Estimates from a network trained on simulations for possibly hypothetical materials (not first-principles results):

When P-3m1 Sc2C(01-11) on R-3m Sr3V2O8(01-12) is calculated with ML-r2SCAN+rVV10 with HSE06 band edges (remark: this method failed a lab check), the φ$_{Bn}$ is 0.4 eV.
We ran ML-r2SCAN on Pt$_8$Mo [I4/mmm, No. 139] and found that its bulk modulus B$_0$ is 276 GPa.